* orthorhombic In1 La1 O4 Sr1 (space group No. 29), substitutional magnesium impurity at the indium site: ML-r²SCAN with HSE06 band edges (remark: further charges may be stable) (0/-1) defect level above the top of the valence band 0.9 eV
* BaMnF6 (space group R-3), interstitial F: ML-HSE06 (remark: further charges may be stable) (0/-1) defect level above the top of the valence band 2.8 eV
* Al2SbP (space group P-4m2), interstitial P: ML-r²SCAN with HSE06 band edges (remark: further charges may be stable) (0/-1) defect level above the top of the valence band 0.6 eV
* moskvinite-(Y) (KNa2YSi6O15), substitutional fluorine impurity at the oxygen site: ML-HSE06 (remark: further charges may be stable) (0/-1) defect level above the top of the valence band 5.6 eV
* monoclinic Cs2 Mo5 O16 (space group No. 15), cesium-on-molybdenum antisite: ML-r²SCAN with HSE06 band edges (remark: further charges may be stable) (0/-1) defect level above the top of the valence band 2.3 eV
* monoclinic Ge1 S2 (space group No. 14), substitutional lanthanum impurity at the germanium site: ML-HSE06 (remark: further charges may be stable) (0/-1) defect level above the top of the valence band 1.1 eV
* tetragonal Cs1 Ga1 P2 (space group No. 113), substitutional niobium impurity at the gallium site: ML-r²SCAN with HSE06 band edges (remark: further charges may be stable) (0/-1) defect level above the top of the valence band 1.7 eV
* orthorhombic Cs1 Er1 Sr1 Te3 (space group No. 63), vacant cesium site: ML-r²SCAN+rVV10 with HSE06 band edges (remark: further charges may be stable; 4f levels left out) (0/-1) defect level above the top of the valence band 0.1 eV